Surrogate-model predictions

diamond cubic Si in Fd-3m, interstitial Mn next to interstitial Si / ML-predicted DFT-HSE06 (remark: shallow levels aren't counted) / transition level above valence band (+1/0) 0.91 eV